Estimates for ideal, clean interfaces

We ran estimated r2SCAN+rVV10 on Pm-3m HfRu(111)/Im-3m Ta(100) and found that its ideal work of separation (W_sep) is 4.95 J m-2. When I4_1md NbP(103)/P6_3/mcm Ti5Si3(10-10) is calculated with estimated r2SCAN+rVV10, the ideal work of separation (W_sep) is 3.83 J m-2. When Pm-3m NbIr3(100) on Pm-3m CsPbF3(110) is calculated with estimated r2SCAN+rVV10 (remark: this method failed a lab check: work of separation), the ideal work of separation (W_sep) is 1.28 J m-2. We ran estimated r2SCAN+rVV10 on Fd-3m TiW(100) [bcc (100)]/Fm-3m Li3Sb(110) (remark: this method failed a lab check: work of separation) and found that its ideal work of separation (W_sep) is 1.65 J m-2.